Crystal & Symmetry & Case & Method & Result \\
\hline
rhombohedral Li5O10Rh3Sb2Sr6 & R3m, no. 160 & - & ML-DFT (r2SCAN) & cohesive energy including spin-orbit coupling 4.73 eV per atom \\
Cs2CdF2Cl2 & I4/mmm & - & ML-r2SCAN + SOC & VB spin splitting 0.00 meV \\
orthorhombic Cu4Pt & Pmmn, no. 59 & - & ML-DFT (r2SCAN) & ρλ product along the best axis 9.2 ×10⁻¹⁶ Ω m² \\
interface of In0.3125Ga0.6875P with Al0.0625Ga0.9375As on a (001) GaAs substrate & - & - & ML-HSE06 + SOC & estimated energy gap of Al0.0625Ga0.9375As 1.37 eV \\
triclinic F8IrK2Pd & P-1, no. 2 & - & ML-DFT (r2SCAN) & magnetization 0.066 T \\
Sr5Si3F & I4/mcm & - & ML-DFT (r2SCAN) & elastic stiffness C44 29.6 GPa \\
triclinic C2H10Ga2Ge4Br2O12 & P-1, no. 2 & - & ML-r2SCAN+rVV10 & average volume per atom 12.1 Å3/atom \\
tetragonal AgNTeTh & P4/nmm, no. 129 & at 300 K & ML-DFT (r2SCAN) & κL 2.21 W/m·K \\
N16H13BF2O3 & P-1 & - & ML-r2SCAN + SOC & VB spin splitting 0.00 meV \\
Mn3O2Se2 & C2/m & - & ML-DFT (r2SCAN) & logarithmic derivative of the magnetic moment with respect to volume 0.27 \\
Ni2AgSi & Fm-3m & - & ML-DFT (r2SCAN) & phonon free energy at 298 K -15 meV atom⁻¹ \\
trigonal Ca2Cs3F9Sr & P-3m1, no. 164 & - & ML-r2SCAN + SOC & spin-splitting parameter α of the conduction band 0.0000 eV Å \\